| crystal | symmetry | method | B0 [GPa] |
|---|---|---|---|
| TaNb₂VO₁₀ | Pnma, orthorhombic | ML-r²SCAN+U+rVV10 | 104 |